A fitted model's guesses (not first-principles results)

Within ML-r²SCAN+U and PBEsol+U, triclinic Bi₅Mo₄O₁₆ (P1) is found to have a static ε_r of 51.5.
a film of trigonal BaMg₂Sb₂ (0001) on orthorhombic Sr₃Sn₂O₇ (100) was studied in ML-r²SCAN+rVV10 (remark: this method failed a lab check), where its work of separation equals 1.08 J/m².
a film of HfAl₃ on O-terminated diamond (100) was studied in ML-r2SCAN meta-GGA, where its interfacial energy equals -3.61 J/m².
Within ML-HSE06+SOC, the In₀.₃₇₅Ga₀.₆₂₅P₀.₅Sb₀.₅–AlPSb (Sb content 62.5%) heterointerface, strained to In₀.₇₅Ga₀.₂₅P (001) (remark: this method failed a lab check) is found to have a hole barrier from the first layer into the second layer of 0.31 eV.